compound & space group & method & result \\
\hline
Cd$_{2}$Pd$_{3}$O$_{8}$ & No. 12 & ML-r²SCAN & clamped-ion dielectric permittivity ε(∞) 7.6 \\
Li$_{4}$AsP$_{3}$Se$_{12}$ & No. 2 & ML-r²SCAN & clamped-ion permittivity ε$_{∞}$ computed with the r2SCAN functional 6.8 \\